Al2RhRuSc in I-4m2 by ML-r2SCAN → reflectance (dip in reflectance) 45.2 %
Si2Ge2Pd in P2/c by ML-r2SCAN → density 5.29 g/cm³
MgTe in P6_3/mmc, copper-on-magnesium substitution (Cu_Mg) by ML-r2SCAN+rVV10, against HSE06's band edges → defect's deepest level, from the nearer band edge 0.49 eV
AgRh6RuV in Fmm2 by ML-r2SCAN → volume 13.9 Å³/atom
HfMn3 in Immm by ML-r2SCAN → longitudinal sound speed 4.50 km/s
Cu2NiO3 in C2 by ML-r2SCAN+U → longitudinal sound speed 6.17 km/s
AlCsH6Mg in Imma by ML-HSE06 → predicted band gap with spin-orbit coupling 3.78 eV
BrF2IN2 in P-1 by ML-r2SCAN+rVV10 shifted to the HSE06 gap → onset of direct absorption at 1 per μm 3.51 eV
AgCo3Cu4F28 in P-1 by ML-r2SCAN+rVV10 → density 4.11 g/cm³
Cu2GaNi9 in P4/mmm by ML-r2SCAN → absorption of a small sphere in water (700 to 1350 nm) 3.51 μm²/μm³
InO3Y in Pnma by ML-r2SCAN → mean phonon frequency 312 cm-1
LiBePO4 in P21/c by ML-r2SCAN → refractive index 1.575
Ag2CeK2O4 in C2/m by ML-r2SCAN → distance to the next valence band 0.092 eV
AlFeMoO6 in P4_2nm by ML-r2SCAN shifted to the HSE06 gap → predicted onset above band gap 0.458 eV
La7Al5ZnSn2Pd2 in I-4m2 by ML-r2SCAN → elastic constant (C12) 42 GPa
Ba5Ni2H12Pb in P21 by ML-r2SCAN → cohesive energy with spin-orbit coupling 2.97 eV/atom